All results below come from a machine-learned surrogate that estimates what the named method would give; none is a calculation or measurement. Some random noise has been added.

Checked the estimated r2SCAN bulk-to-interface segregation energy for the ruthenium interstitial at the interface of SiGe (001) with an overlayer of Hf$_{2}$Ga (remark: an idealized interface) and got -2.6 eV.
The segregation energy (dopant energy at the best interface site minus that inside the semiconductor) obtained with estimated r2SCAN for one zirconium atom in an interstitial position at the junction of ScGe and Si (001) (remark: an idealized interface) is -3.3 eV.
Evaluating the relaxed separation work (lower of the values for leaving the impurity on the film or on the substrate) for an overlayer of Ag (111) on Ca-terminated CaTiO$_{3}$ (010) with a sheet density of 6.9e14 sulfur atoms per cm² at the buried interface (remark: not checked against measurements) with estimated r2SCAN gives 0.5 J m-2.
For C_i-Pd_i in zinc-blende SiGe (ordered alloy), the pair binding energy (energy released on pairing) for neutral pair from neutral constituents expected from estimated HSE06 is 1.26 eV.
The estimated HSE06 result for the binding energy (positive if they attract) (between neutral defects) of a vacancy of Si next to Al on Ge's site in zinc-blende SiGe (F-43m, an ordered alloy) is 1.3 eV.
Applied to a single tungsten interstitial at the ZrPt$_{3}$/Si (111) interface (remark: an idealized interface), estimated r2SCAN gives the segregation energy (negative when the best interface site is more stable than a site inside the semiconductor) as -1.8 eV.
The predicted work of separation after relaxation for the interface between Li (110) and B-terminated TiB$_{2}$ (0001) containing 12.6 atoms of sulfur per square nanometre (remark: this method has passed no lab check, and failed one on pairs that react), using estimated r2SCAN+rVV10, is 0.3 J m-2.
[estimated HSE06] The binding energy (positive if they attract) (between neutral defects) for a complex of a lanthanum-for-germanium substitution and an interstitial lithium atom in zinc-blende SiGe (atomically ordered alloy) is 1.7 eV.
If estimated HSE06 is used for the hafnium-on-W substitution and a single carbon atom replacing Se on neighbouring sites in WSe$_{2}$ monolayer, the resulting binding energy (neutral pair relative to its separate neutral parts, positive if bound) is 0.8 eV.
[estimated r2SCAN] The dopant segregation energy (best interface site relative to the semiconductor interior, negative if the interface is preferred) for one sulfur atom in place of a host Si atom at the interface of HfSn on SiGe (110) (remark: an idealized interface) is -3.3 eV.
The estimated r2SCAN+rVV10 result for the relaxed adhesion energy (work per area to split the interface, minimized over which surface keeps the impurity) of N-terminated tungsten carbide-structured TaN (0001) covered first with magnesium at an areal density of 7.4 nm^-2 and then with Cr (110) (remark: this method has passed no lab check, and failed one on pairs that react) is 2.5 J m-2.
We report the estimated r2SCAN interfacial dopant segregation energy for an interstitial palladium atom at the interface between Re and SiGe (110) (remark: an idealized interface) as -1.2 eV.
Note that the estimated r2SCAN segregation energy (dopant energy at the best interface site minus that inside the semiconductor) for the H_i defect located at the Si (110)/BaGe$_{6}$ boundary (remark: an idealized interface) is -0.9 eV.
For Cu$_{3}$Au (111) on C49-structured TiSi$_{2}$ (111) with a sheet density of 1.1e15 fluorine atoms per cm² where the two meet (remark: not checked against measurements), we find the estimated r2SCAN relaxed work of separation (impurity left on the energetically preferred surface) to be 0.2 J m-2.
For a single selenium atom replacing Si at the interface that Si (001) forms with Tl (remark: an idealized interface), the segregation energy per atom (most stable interface position minus a position inside the semiconductor) expected from estimated r2SCAN is about -2.89 eV.
